ML estimates for materials that may not exist.

SrSc6Te8 (Fm-3m) by ML-r²SCAN+rVV10 => formation enthalpy with spin-orbit coupling -1.4 eV/atom